ML estimates for possibly hypothetical materials.

Nb_Zr in CuInZrSe2S in Cmcm, No. 63 (in the growth that favours it most) was studied in ML-r2SCAN with HSE06 band edges (remark: further charges may be stable), where its formation energy with Fermi level in mid gap equals 0.8 eV. Within ML-HSE06, Te_Na in Na3LiV4Te4O24 in P3, No. 143 (remark: further charges may be stable) is found to have a transition level above valence band (0/-1) of 3.0 eV. Ba7SrBe14Hg2As16 in I4/mcm, No. 140 was studied in ML-HSE06 with spin-orbit coupling, where its predicted band gap equals 0.7 eV. V_Cu^0 in AgCuNi in Cmcm, No. 63 (Cu-rich) was studied in ML-r²SCAN, where its formation energy equals 0.9 eV. CaTiVIr2 in I-4m2 was studied in ML-r²SCAN, where its bulk modulus equals 147 GPa. S_Ca in CaMgS2 in P3m1, No. 156 (in the growth that favours it most) was studied in ML-r2SCAN+rVV10 with HSE06 band edges (remark: further charges may be stable), where its formation energy with Fermi level in mid gap equals 1.9 eV. Within ML-r2SCAN+rVV10, a (310) slab of La3In5S12 in Ia-3d, No. 230 (from the bulk band edges) is found to have an ionization potential of 6.3 eV. Sc4Rh2AgZn in P-6m2, No. 187 was studied in ML-r²SCAN, where its plasma frequency equals 3.9 eV.